Task: estimate the ML-r2SCAN with HSE06 band edges result for Nd on Se's site in Nd2O2Se [P-3m1] (remark: further charges may be stable; 4f levels left out).
Answer: (0/-1) thermodynamic transition level above the valence band edge 2.86 eV

Task: estimate the ML-r2SCAN with HSE06 band edges result for Lu replacing Na in tetragonal NaBH4 (sodium tetrahydridoborate) [P42/nmc, No. 137] (remark: further charges may be stable).
Answer: (0/-1) thermodynamic transition level above the valence band edge 7.35 eV